{"formula": "cubic Ba1 Ca1 O6 Sn1 Ti1", "sg": "F4̄3m", "xc": "ML-r2SCAN shifted to the HSE06 gap", "V-number": 30.3}
{"formula": "trigonal Mg1 O6 Si2 Sn1", "sg": "P3̄m1", "xc": "ML-DFT (r2SCAN)", "electron Fröhlich parameter αe": 3.9}
{"formula": "triclinic Ga1 Rb2 Te4 Y1", "sg": "P1̄", "xc": "ML-r2SCAN shifted to the HSE06 gap+SOC", "η_max of an ideal 0.5 μm thick solar cell (direct transitions only) [%]": 18.2}
{"formula": "Ba5Zn2(BO3)4F2", "sg": "C2/c", "xc": "ML-DFT (r2SCAN)", "linear birefringence": 0.032}
{"formula": "triclinic Fe1 Mg6 Mn4 S3 Se8", "sg": "P1̄", "xc": "ML-hybrid DFT (HSE06)", "predicted minimum vertical gap between the valence and conduction bands [eV]": 2.51}
{"formula": "monoclinic Ca1 Fe2 Ti3", "sg": "C2/m", "xc": "ML-DFT (r2SCAN)", "localised surface plasmon Q factor (−ε1/ε2) for 633 nm light": 0.02}
{"formula": "Mn16In7Cu8GeTe32", "sg": "P2/c", "xc": "ML-r2SCAN+rVV10 and HSE06", "reflectance in the transparent region below the gap": 0.272}
{"formula": "trigonal As1 Ga1 H1 Li1", "sg": "P3m1", "xc": "ML-DFT (r2SCAN)", "splitting between the lowest and second-lowest conduction bands [eV]": 1.10}
{"formula": "Rb3Bi(IO3)6", "sg": "P-1", "xc": "ML-DFT (r2SCAN)", "pressure coefficient of the band gap dE_g/dP [meV/GPa]": -45}
{"formula": "orthorhombic La2 O4 Pb1", "sg": "Pnma", "xc": "ML-r2SCAN shifted to the HSE06 gap", "V-number": 20.7}
{"formula": "orthorhombic Ag1 Cu7 Sm1 Sn2", "sg": "Pmmm", "xc": "ML-DFT (r2SCAN)", "ε′(633 nm)": -9.7}
{"formula": "Ce2Sn2O7", "sg": "R-3m", "xc": "ML-r2SCAN+U shifted to the HSE06 gap", "V-number": 35.0}
{"formula": "monoclinic Al1 Ba3 La1 O8 Si1", "sg": "Pc", "xc": "ML-DFT (r2SCAN)", "pressure coefficient of the band gap dE_g/dP [meV/GPa]": 37}
{"formula": "orthorhombic Ba2 Ca1 P2", "sg": "Cmcm", "case": "temp. 300 K", "xc": "ML-DFT (r2SCAN)", "lattice heat diffusivity [mm²/s]": 1.05}
{"formula": "C2H5N3NaO4PS", "sg": "P-1", "xc": "ML-r2SCAN+rVV10 shifted to the HSE06 gap", "E_onset (direct absorption, α = 10/μm) [eV]": 5.44}
{"formula": "monoclinic S4 Sn1 Th1 Tl2", "sg": "P2/m", "xc": "ML-r2SCAN+SOC", "SOC-induced spin-splitting parameter α (conduction band) [eV Å]": 0.0000}
{"formula": "hexagonal magnesium selenide", "sg": "P6₃/mmc", "xc": "ML-DFT (r2SCAN)", "bulk modulus [GPa]": 67}
{"formula": "MgSnF6", "sg": "Fm-3m", "xc": "ML-r2SCAN shifted to the HSE06 gap", "α at 589 nm (direct transitions only) [per μm]": 0.0}
{"formula": "La2Sc28Fe7Ag3Ru21", "sg": "P4mm", "xc": "ML-DFT (r2SCAN)", "elastic constant C12 [GPa]": 67}
{"formula": "triclinic C₁₀H₁₄Cl₂O₂S", "sg": "P1̄", "xc": "ML-r2SCAN+rVV10 shifted to the HSE06 gap", "index of refraction n for 589 nm light": 1.72}
{"formula": "triclinic C₁₂H₁₂Cl₂CdN₂O₂", "sg": "P1̄", "xc": "ML-r2SCAN+SOC", "SOC-induced spin-splitting parameter α (conduction band) [eV Å]": 0.0000}
{"formula": "triclinic Cr1 O8 P2 Sr1 Zn1", "sg": "P1̄", "xc": "ML-r2SCAN+U", "TCW [K]": -62}
{"formula": "orthorhombic Li1 N2 Na1 O4", "sg": "Fdd2", "xc": "ML-r2SCAN shifted to the HSE06 gap", "index of refraction n for 589 nm light": 1.63}
{"formula": "triclinic C₁₅H₁₁NO₄S", "sg": "P1̄", "xc": "ML-r2SCAN+SOC", "spin splitting ΔEVB [meV]": 0.00}